Machine-learning estimates, not calculations

Compound & Method & Remark & Work of separation [J/m²] \\
\hline
CuAu(101) on a Ti-terminated Ti$_{2}$GaC(0001) substrate & estimated r²SCAN+rVV10 & this method has passed no lab check, and failed one on pairs that react & 4.08 \\
V$_{2}$O$_{5}$(001)/cubic HfO$_{2}$(111) & estimated r²SCAN+rVV10 & - & 0.5 \\
Li(111)/LiI(100) & estimated r²SCAN+rVV10 & this method failed a lab check: work of separation & 0.39 \\
BiTi$_{8}$O$_{7}$(010)/Ti(0001) & estimated r²SCAN+rVV10 & - & 3.3 \\
ThSe(100)/SnO(001) & estimated r²SCAN+rVV10 & this method failed a lab check: work of separation & 0.57 \\
MgB$_{2}$(0001)/Fe(110) & estimated r²SCAN+rVV10 & - & 5.55 \\
HfSi(001)/Bi(0001) & estimated r²SCAN+rVV10 & - & 0.96 \\
Pnnm RuSb2(010) on P4/nmm ThOTe(001) & estimated r²SCAN+rVV10 & - & 0.35 \\